Estimated by a model fitted to DFT

compound & theory & remark & work of separation [J/m²] \\
\hline
Cu3Au(100) on a PbCl2(001) substrate & estimated r²SCAN+rVV10 & this method failed a lab check: work of separation & 0.82 \\
P-6m2 WN(0001) on Fm-3m Co2MnSn(100) & estimated r²SCAN+rVV10 & - & 5.64 \\
TaB2(0001) on a Dy(10-11) substrate & estimated r²SCAN+rVV10 & - & 4.35 \\
TiAl3(001) on a cubic GaN(110) substrate & estimated r²SCAN+rVV10 & this method failed a lab check: work of separation & 2.53 \\
Ca2Si(001) on a RuGa2(111) substrate & estimated r²SCAN+rVV10 & - & 1.82 \\
YCu5(10-10) on a Zr2Si(101) substrate & estimated r²SCAN+rVV10 & - & 3.1 \\
Sr(001) coating on diamond-type C(111) & estimated r²SCAN+rVV10 & this method failed its lab check & 1.25 \\
CaI2(0001) on a Rb2HgO2(101) substrate & estimated r²SCAN+rVV10 & - & 0.14 \\